Learned estimates of DFT results for possibly hypothetical materials (not first-principles results).

Sr7Cd3Pd2 (Cmmm) was studied in ML-r²SCAN, where its formation energy equals -0.36 eV/atom.

Within ML-r²SCAN, the Ta(Cr) alloy at 500 K is found to have a free energy of segregation to grain boundaries of -0.63 eV.

Within ML-r2SCAN+rVV10 with HSE06 band edges, monolayer SnSe2 on Pd(110) (remark: this method failed a lab check) is found to have an electron barrier of 0.18 eV.

Pu2ThCs3Se6 (C2/m, no. 12) was studied in ML-r2SCAN+rVV10, where its estimated band gap equals 0.00 eV.

Within ML-r2SCAN+rVV10 with HSE06 band edges, an Ir (111) coating on orthorhombic perovskite-type NaTaO3 (120) is found to have an electron barrier of 0.86 eV.

a TiN (001) coating on TiAl-ended antiperovskite-type Ti3AlC (001) was studied in ML-r2SCAN+rVV10 (remark: this method failed a lab check), where its work of separation equals 2.07 J/m².

NH4ZnBr3 (P1, no. 1) was studied in ML-r2SCAN+rVV10, where its bulk modulus equals 14.4 GPa.

Within ML-RPBE, InSc3N(110) surface (Pm-3m, no. 221) is found to have an adsorption energy of H by RPBE of -0.86 eV.